# Output of a DFT surrogate for materials that may not exist

Within ML-r²SCAN, quasi-harmonic to first order, zircon-type praseodymium vanadate is found to have a direction-averaged linear expansion coefficient α_L(300 K) computed with the r2SCAN functional of 3 10⁻⁶/K.
Within ML-r²SCAN, quasi-harmonic to first order, SrCa7W8Se32 (P-4, tetragonal) is found to have a direction-averaged linear expansion coefficient α_L(300 K) computed with the r2SCAN functional of 15 10⁻⁶/K.
Within ML-r²SCAN+rVV10, Sc2Bi (I4/mmm) is found to have a mean linear CTE at 300 K of 12 10⁻⁶/K.
Within ML-DFT (r2SCAN), Mg4NiGe (Cmce, orthorhombic) is found to have a mean linear CTE at 300 K of 18 10⁻⁶/K.